Output of a DFT surrogate for possibly hypothetical materials:

We ran ML-r2SCAN+rVV10 with HSE06 band edges on monolayer WSi2N4 on Zn(10-10) (remark: this method failed a lab check) and found that its φBn is 1.17 eV.

We ran ML-r2SCAN+rVV10 with HSE06 band edges on the 1L MoSi2N4/Td-WTe2 interface (remark: this method failed a lab check) and found that its φBn is 0.95 eV.

We ran ML-r2SCAN+rVV10 with HSE06 band edges on the 1L InSe/Ti3C2Cl2 interface (remark: this method failed a lab check) and found that its φBn is 0.56 eV.

We ran ML-r2SCAN+rVV10 with HSE06 band edges on monolayer PbI2 on TaSe2 (remark: this method failed a lab check) and found that its φBn is 1.36 eV.

When monolayer GaS on RhTe2 is calculated with ML-r2SCAN+rVV10 with HSE06 band edges (remark: this method failed a lab check), the φBn is 1.34 eV.

When the 1L MoSe2/1T-TaS2 interface is calculated with ML-r2SCAN+rVV10 with HSE06 band edges (remark: this method failed a lab check), the φBn is 1.27 eV.

When the 1L SnSe2/Al(100) interface is calculated with ML-r2SCAN+rVV10 with HSE06 band edges (remark: this method failed a lab check), the φBn is 0.29 eV.

When the 1L InSe/Rh(110) interface is calculated with ML-r2SCAN+rVV10 with HSE06 band edges (remark: this method failed a lab check), the φBn is 0.70 eV.

We ran ML-r2SCAN+rVV10 with HSE06 band edges on the 1L SnO/Td-MoTe2 interface (remark: this method failed a lab check) and found that its φBn is 2.51 eV.

We ran ML-r2SCAN+rVV10 with HSE06 band edges on the 1L α-In2Se3 (octahedral In down)/VTe2 interface (remark: this method failed a lab check) and found that its φBn is -0.16 eV.

We ran ML-r2SCAN+rVV10 with HSE06 band edges on monolayer HfS2 on Tl(0001) (remark: this method failed a lab check) and found that its φBn is 0.23 eV.

We ran ML-r2SCAN+rVV10 with HSE06 band edges on the 1L ZrS2/V(100) interface (remark: this method failed a lab check) and found that its φBn is 0.78 eV.